Values estimated by a neural network for materials that may not exist (not first-principles results).

At the ML-r2SCAN meta-GGA level, TaMn₄SbMo₁₀W₄ (P4/mmm) shows a ΔEf of 0.04 eV/atom.
At the ML-r2SCAN meta-GGA level, the (121) surface of Mg5Zn2 (Ibam) shows a WF of 3.79 eV.
According to an ML model of the study of adsorption in HSE06+D4 (starting from r2SCAN's structures), the (02-21) surface of ZnPd4 (R-3m) has a ΔE_H* (HSE06+D4) of -0.80 eV.
According to an ML model of the study of adsorption in HSE06+D4 (starting from r2SCAN's structures), the GaSiSb (202̄1) surface (P3) has a ΔE_O* (HSE06+D4) of -0.78 eV.
At the ML-r2SCAN with hybrid band edges level, a La₀.₇Sm₀.₃S₁.₅/silicon stack (remark: a learned potential made the glass; this method failed a lab check; 4f levels left out) shows a barrier height for electrons going from the semiconductor to the insulator of 1.19 eV.
According to ML-r2SCAN+rVV10, a pair of Sn_Se and Se_Sn antisite defects in tin monoselenide (Pnma) (charge: 0) has a ΔE for site exchange of a nearby atom pair of 2.78 eV.
According to ML-r2SCAN with HSE06 band edges, a film of ErAu on AlGaN₂(0001) (remark: this method failed a lab check; 4f levels left out) has an Ec − EF at the interface of 1.66 eV.
According to ML-HSE06 hybrid DFT, substitutional Li on the Sr site in SrBiNpO₆ (P3̄1c) (remark: further charges may be stable) has an E(0/-) - E_VBM of 0.51 eV.